{"formula": "CuNb₄S₈", "sg": "P6₃/mmc", "xc": "ML-r²SCAN", "modulus of rigidity [GPa]": 37.2}
{"formula": "Sb₂AsS₂", "sg": "C2/m", "case": "(201̄)-oriented surface, from the bulk band edges", "xc": "ML-r2SCAN+rVV10", "ionization potential [eV]": 4.33}
{"formula": "Y₂Al₂Zn₃NiSb₂", "sg": "Cm", "xc": "ML-r²SCAN", "Drude plasma energy ħΩ_p [eV]": 2.87}
{"formula": "AlAs0.5625Sb0.4375/In0.125Al0.875As0.25Sb0.75 on AlAs0.5625Sb0.4375(001)", "xc": "ML-HSE06 + spin-orbit coupling", "remark": "this method failed a lab check", "valence band offset Ev(AlAs₀.₅₆₂₅Sb₀.₄₃₇₅) − Ev(In₀.₁₂₅Al₀.₈₇₅As₀.₂₅Sb₀.₇₅) [eV]": -0.44}
{"formula": "ZnAl2As2Te", "sg": "Pmn21", "case": "Mg on Zn's site", "xc": "ML-r2SCAN+rVV10 with HSE06 band edges", "remark": "further charges may be stable", "charge-state transition level (0/-) referenced to the VBM [eV]": 2.30}
{"formula": "non-crystalline W₇₅Ni₁₆Ta₃B₆", "xc": "ML-r²SCAN", "remark": "a learned potential made the glass; the modulus is about 15% above a fully relaxed glass's", "elastic modulus [GPa]": 217}
{"formula": "Gd₃Y₁₃O₂₄", "sg": "C2", "xc": "ML-r²SCAN", "remark": "without LO-TO splitting", "ω_max(Γ) [cm⁻¹]": 586}
{"formula": "CsTa₁₀As₃", "sg": "P1", "xc": "ML-r²SCAN", "ρ(300 K) [μΩ cm]": 142}